Every entry in this file is a machine-learned estimate of what the listed functional would return, not a calculated or measured result. Some random noise has been added.

Q: What is the ML-estimated HSE06 binding energy (energy released when two neutral defects form a neutral pair) for a single Se atom replacing Ge directly beside one vanadium atom in an interstitial position in germanium? A: about 1.7 eV.
At the ML-estimated HSE06 level, the vacancy-dopant cluster binding energy (amount by which the neutral cluster lies below all its isolated neutral parts) for a monovacancy with one Sn and two Te substituted in its first shell in Si is 6.7 eV.
In the case of a defect pair in SiGe, ordered as zinc blende (the real alloy is random) with an extra Ta atom between lattice sites next to Ga at a site normally held by Ge, the defect-pair binding energy (all species neutral, positive for attraction) from ML-estimated HSE06 is about 1.8 eV.
ML-estimated HSE06 | Ta at an interstitial site and N at an interstitial site side by side in Si | defect binding energy (pair and separate parts all uncharged, positive means bound) | 1.9 eV
The pair binding energy that ML-estimated HSE06 assigns to a single vacancy and a substitutional Nb atom in adjacent positions in the Ge (Fd-3m) lattice (remark: all defects neutral) is 2.4 eV.
ML-estimated HSE06 puts the defect-defect binding energy for the Ge_Si substitutional defect and W at a site normally held by Si in adjacent positions in the silicon lattice (remark: all defects neutral) at 0.4 eV.
For the Mn interstitial held at a complex of one vacancy and one As on adjoining lattice sites in Si (Fd-3m), the neutral-interstitial binding energy at the ML-estimated HSE06 level of theory is 3.3 eV.
The short answer is that the ML-estimated HSE06 binding energy (separated minus paired, all defects neutral) for one Zn atom in place of a host Ge atom with substitutional F on the Si site as its nearest neighbour in SiGe is about 2.3 eV.
Result for a defect pair in SiGe, ordered as zinc blende (the real alloy is random) with Ba on the Ge sublattice next to the Mg-on-Ge substitution, ML-estimated HSE06 level, binding energy (neutral pair relative to its separate neutral parts, positive if bound): about 2.0 eV.
We consider one Al atom in place of a host Ge atom and one vanadium atom in place of a host Ge atom on neighbouring sites in SiGe, ordered as zinc blende (the real alloy is random), for which the ML-estimated HSE06 neutral-pair binding energy is 1.12 eV.
System: the defect in Ge made by adding interstitial Ta to a complex of one vacancy and one As on adjoining lattice sites; functional: ML-estimated HSE06; interstitial detachment energy (cost of moving the added interstitial far from the cluster, all species neutral): about 3.3 eV.
